Machine-learning estimates, not calculations

| formula | method | remark | work of separation [J m-2] |
|---|---|---|---|
| InGaN<sub>2</sub>(010) [wurtzite (10-10)]/K<sub>3</sub>P(10-10) interface | surrogate r2SCAN+rVV10 | - | 1.1 |
| TaSb<sub>2</sub>(001)/Zr(10-11) interface | surrogate r2SCAN+rVV10 | - | 3.31 |
| Pd(111)/Ge(111) interface | surrogate r2SCAN+rVV10 | this method failed a lab check: work of separation | 3.11 |
| F-43m CdSe(100) on P4/nmm SmSF(001) | surrogate r2SCAN+rVV10 | - | 0.28 |